| crystal | space group | system | theory | migration energy ΔEm [eV] |
|---|---|---|---|---|
| Zn8HfTi7F48 | R-3 | F migration by the interstitial mechanism, charge: 2, path: the easiest | ML-HSE06 on a learned potential's paths | 0.56 |
| triclinic C14H14BrNO | P-1, #2 | vacancy-mediated oxygen self-diffusion, ion charge: -2, path: the easiest | ML-r2SCAN on a learned potential's paths | 1.18 |
| hexagonal LaHSiO3 | P-62c, #190 | vacancy-mediated hydrogen self-diffusion, ion charge: 2, path: the easiest | ML-HSE06 on a learned potential's paths | 0.89 |
| triclinic MnPO4 | P-1, #2 | vacancy-mediated phosphorus self-diffusion, ion charge: 2, path: the easiest | ML-HSE06 on a learned potential's paths | 2.09 |
| tetragonal Al2N | I4_1/amd, #141 | vacancy-mediated nitrogen self-diffusion, path: the easiest | ML-r2SCAN on a learned potential's paths | 2.95 |
| cubic Co8BiAs7 | F-43m, #216 | migration of the cobalt interstitial, ion charge: 3, path: the easiest | ML-r2SCAN on a learned potential's paths | 0.96 |
| Sc3Ti2Al8C12 | P1 | Al migration by the interstitial mechanism, path: the easiest | ML-r2SCAN on a learned potential's paths | 0.77 |
| orthorhombic Y2S3 | Cmc2_1, #36 | migration of the yttrium interstitial, ion charge: 1, path: the easiest | ML-HSE06 on a learned potential's paths | 1.99 |
| tetragonal CaBeB2F10 | I4_1/acd, #142 | vacancy-mediated fluorine self-diffusion, ion charge: -1, path: the easiest | ML-r2SCAN on a learned potential's paths | 0.29 |
| rhombohedral Bi2Se3 | R-3m, #166 | vacancy-mediated selenium self-diffusion, ion charge: -2, path: the easiest | ML-r2SCAN+rVV10 on a learned potential's paths | 1.13 |
| cubic MgZn3Po4 | P-43m, #215 | migration of the magnesium interstitial, ion charge: 2, path: the easiest | ML-r2SCAN on a learned potential's paths | 0.55 |
| Pb2MnSO6 | Fm-3m | O migration by the interstitial mechanism, path: the easiest | ML-r2SCAN+U on a learned potential's paths | 0.71 |
| triclinic C5H5ON3 | P-1, #2 | vacancy-mediated nitrogen self-diffusion, ion charge: 2, path: the easiest | ML-HSE06 on a learned potential's paths | 1.04 |
| hexagonal InSn2 | P6_3/mmc, #194 | migration of the indium interstitial, path: the easiest | ML-r2SCAN on a learned potential's paths | 0.12 |
| AgAlTe2 | I-42d | Ag migration by the vacancy mechanism, charge: 1, path: the easiest | ML-r2SCAN+rVV10 on a learned potential's paths | 0.50 |
| tetragonal Li2MnGaN4 | I-4, #82 | vacancy-mediated gallium self-diffusion, ion charge: 2, path: the easiest | ML-r2SCAN on a learned potential's paths | 1.82 |
| rhombohedral HgRu(SO4)2 | R-3, #148 | vacancy-mediated mercury self-diffusion, ion charge: 2, path: the easiest | ML-r2SCAN+U on a learned potential's paths | 1.30 |
| cubic Ga3InAs4 | P-43m, #215 | migration of the indium interstitial, ion charge: 3, path: the easiest | ML-HSE06 on a learned potential's paths | 0.82 |
| Y3Si2O8Cl | C2/c | Y migration by the vacancy mechanism, charge: 3, path: the easiest | ML-r2SCAN on a learned potential's paths | 2.67 |
| rhombohedral CsSr2IO6 | R3, #146 | migration of the iodine interstitial, ion charge: 2, path: the easiest | ML-HSE06 on a learned potential's paths | 0.94 |
| ZnTiO3 | R-3 | O migration by the vacancy mechanism, charge: -2, path: the easiest | ML-r2SCAN on a learned potential's paths | 0.77 |
| hexagonal GaB2 | P6/mmm, #191 | vacancy-mediated boron self-diffusion, path: the easiest | ML-r2SCAN on a learned potential's paths | 1.41 |
| Ca2PdO4 | I41/acd | O migration by the vacancy mechanism, charge: -2, path: the easiest | ML-r2SCAN+U on a learned potential's paths | 1.08 |
| rhombohedral SrThAs2 | R-3m, #166 | vacancy-mediated thorium self-diffusion, ion charge: 3, path: the easiest | ML-HSE06 on a learned potential's paths | 2.50 |
| orthorhombic SrSi2O5 | Pnma, #62 | vacancy-mediated strontium self-diffusion, ion charge: 2, path: the easiest | ML-r2SCAN on a learned potential's paths | 1.89 |
| hexagonal Al | P6_3/mmc, #194 | vacancy-mediated aluminum self-diffusion, path: the easiest | ML-r2SCAN on a learned potential's paths | 0.57 |
| ScZrZn2 | P4/mmm | Zr migration by the vacancy mechanism, path: the easiest | ML-r2SCAN on a learned potential's paths | 1.22 |
| orthorhombic HfTe | Cmcm, #63 | vacancy-mediated tellurium self-diffusion, path: the easiest | ML-r2SCAN on a learned potential's paths | 1.93 |
| rhombohedral Zn2Ti7O16 | R-3, #148 | vacancy-mediated zinc self-diffusion, ion charge: 2, path: the easiest | ML-HSE06 on a learned potential's paths | 0.92 |
| orthorhombic MgZnTe2 | Pmc2_1, #26 | migration of the tellurium interstitial, path: the easiest | ML-HSE06 on a learned potential's paths | 0.28 |
| rhombohedral ZrGa2Si3Pd2 | R-3m, #166 | vacancy-mediated palladium self-diffusion, path: the easiest | ML-r2SCAN on a learned potential's paths | 1.54 |
| orthorhombic Zn2SnO4 | Imma, #74 | vacancy-mediated oxygen self-diffusion, ion charge: -2, path: the easiest | ML-HSE06 on a learned potential's paths | 1.11 |